Surrogate-model predictions

ML-r2SCAN+rVV10 gives SrHg (110) [Pm-3m] on CaNb2O4 (100) [Pbcm] (remark: this method failed a lab check: work of separation) a work of separation of 1 J/m². ML-r2SCAN+rVV10 gives lanthanum aluminate (110) [Pm-3m] on lanthanum tantalate (100) [P2_1/c] a work of separation of 1.6 J/m². ML-r2SCAN+rVV10 gives titanium aluminide (101) [P4/mmm] on copper monotelluride (001) [Pmmn] a work of separation of 1.3 J/m². ML-r2SCAN+rVV10 gives platinum silicide (101) [Pnma] on tantalum diboride (10-12) [P6/mmm] a work of separation of 3.4 J/m². ML-r2SCAN+rVV10 predicts that Mo3Te4 (10-11) [R-3] on copper diselenide (010) [Pnnm] has a work of separation of 0.4 J/m². ML-r2SCAN+rVV10 predicts that rhenium (0001) on C54-type titanium disilicide (001) (remark: this method has passed no lab check, and failed one on pairs that react) has a work of separation of 4.3 J/m². ML-r2SCAN+rVV10 gives Ti3Se4 (10-10) [P6_3/m] on magnesium (10-10) [P6_3/mmc] a work of separation of 1 J/m². ML-r2SCAN+rVV10 gives P63/mmc Hf(0001) on Fd-3m TiW(100) [bcc (100)] a work of separation of 4 J/m². ML-r2SCAN+rVV10 predicts that Ti2AlC (0001) [P6_3/mmc] on CaZn2As2 (0001) [P-3m1] (remark: this method failed a lab check: work of separation) has a work of separation of 2.9 J/m². ML-r2SCAN+rVV10 predicts that ScNi2 (100) [Fd-3m] on molybdenum disilicide (001) [I4/mmm] has a work of separation of 3.8 J/m². ML-r2SCAN+rVV10 predicts that ZrRu (100) [Pm-3m] on GeAsSe (001) [Pnna] (remark: this method failed a lab check: work of separation) has a work of separation of 2.9 J/m². ML-r2SCAN+rVV10 gives Mo5Ge3 (110) [I4/mcm] on diplatinum silicide (101) [I4/mmm] a work of separation of 3.3 J/m². ML-r2SCAN+rVV10 gives Fm-3m Co2MnSn(100) on Pm-3m LuMg(100) a work of separation of 3.9 J/m². ML-r2SCAN+rVV10 predicts that Zr3AlN (001) [Cmcm] on niobium nitride (100) [Fm-3m] has a work of separation of 2.8 J/m². ML-r2SCAN+rVV10 predicts that tungsten (110) [Im-3m] on Zr2Ni (110) [I4/mcm] has a work of separation of 4.7 J/m². ML-r2SCAN+rVV10 gives scandium trialuminide (110) [Pm-3m] on rhodium(III) sulfide (100) [Pbcn] (remark: this method failed a lab check: work of separation) a work of separation of 2.5 J/m².